Calculated results with some random noise added

diamond-cubic Ge (Fd-3m), In replacing a Ge atom paired with interstitial F by approximate HSE06 -> Fermi-level-dependent binding energy at mid-gap 0.23 eV
monoclinic HfO2, Sc on Hf's site next to Si on Hf's site by approximate HSE06 (remark: the host may rearrange around Sc_Hf(+1)) -> charge-conserving binding energy for Sc_Hf(+1) + Si_Hf(+1) → Sc_Hf–Si_Hf(+2) 0.06 eV
monoclinic ZrO2, F in place of one O atom paired with a F atom occupying an O site by approximate HSE06 -> charge-neutral pair binding energy 0.2 eV
wurtzite GaN, B at a site normally held by Ga immediately neighbouring a single In atom replacing Ga by approximate HSE06 -> binding energy, neutral complex from neutral partners 0.29 eV